Approximate values: calculated results with some random noise added.

The table lists the approximate hybrid DFT (HSE06) complex binding energy (positive if bound) for neutral defects for the complex formed by N on the As site and Cu on the Ga site in zinc-blende gallium arsenide (#216) as about 0.0 eV.
Using approximate hybrid DFT (HSE06), we find that the complex binding energy (positive if bound) for neutral defects for the complex formed by Nb on the W site and N on the Se site in 2H-tungsten diselenide (#194) is about -0.1 eV.
[approximate hybrid DFT (HSE06)] The complex binding energy (positive if bound) for neutral defects for S on Si's site next to Zn on Si's site in diamond cubic Si (Fd-3m) is about 3.21 eV.
This section concerns the complex formed by Zn on the Al site and Mg on the Al site in alpha-alumina, whose complex binding energy (positive if bound) for neutral defects in approximate hybrid DFT (HSE06) is about 0.8 eV.
In the approximate hybrid DFT (HSE06) description of the complex formed by P on the Si site and B on the Si site in alpha-quartz silica, the complex binding energy (positive if bound) for neutral defects is about 5.76 eV.
Note on the complex formed by N on the C site and Cl on the C site in 4H-silicon carbide: complex binding energy (positive if bound) for neutral defects with approximate hybrid DFT (HSE06) is 1.48 eV.
Property: complex binding energy (positive if bound) for neutral defects; system: the complex formed by interstitial O and Hf on the In site in bixbyite indium oxide; approximate hybrid DFT (HSE06) value: 1.20 eV.
According to approximate hybrid DFT (HSE06), the complex binding energy (positive if bound) for neutral defects for Ga on Si's site next to Si on C's site in 4H-SiC (P63mc) (remark: Ga_Si–Si_C can rearrange into a lower defect) equals 1.4 eV.
Evaluating the complex binding energy (positive if bound) for neutral defects for the complex formed by Si on the As site and C on the As site in zinc-blende gallium arsenide with approximate hybrid DFT (HSE06) gives 0.4 eV.
If you need the complex binding energy (positive if bound) for neutral defects for a vacancy of Se next to interstitial H in 2H-WSe2 (P63/mmc), approximate hybrid DFT (HSE06) gives about 1.9 eV.
For reference, the approximate hybrid DFT (HSE06) complex binding energy (positive if bound) for neutral defects for the complex formed by substitutional Se and substitutional Ge in diamond cubic silicon (#227) is 0.24 eV.
If approximate hybrid DFT (HSE06) is used for the complex formed by interstitial Zn and Na on the Zn site in wurtzite zinc oxide (#186) (remark: Na_Zn–Zn_i(+1) has rearranged away from the named sites; a level of Na_Zn may be missing), the resulting complex binding energy (positive if bound) for neutral defects is 4.58 eV.
Evaluating the complex binding energy (positive if bound) for neutral defects for the complex formed by Ge on the Ga site and Cd on the Ga site in wurtzite gallium nitride with approximate hybrid DFT (HSE06) gives about 2.66 eV.
The complex binding energy (positive if bound) for neutral defects obtained with approximate hybrid DFT (HSE06) for the complex formed by Si on the Y site and F on the O site in cubic yttrium oxide (#206) is 1.55 eV.
The predicted complex binding energy (positive if bound) for neutral defects for the complex formed by Si on the La site and Si on the La site in hexagonal lanthanum oxide (#164), using approximate hybrid DFT (HSE06), is about 1.0 eV.
The entry for Ga on Al's site next to interstitial H in alpha-Al2O3 (R-3c) records the approximate hybrid DFT (HSE06) complex binding energy (positive if bound) for neutral defects as about -0.38 eV.
Method: approximate hybrid DFT (HSE06); property: complex binding energy (positive if bound) for neutral defects; structure: the complex formed by Ta on the Hf site and Sr on the Hf site in ordered Hf₀.₅Zr₀.₅O₂ (#7, an ordered alloy); value: about 3.5 eV.
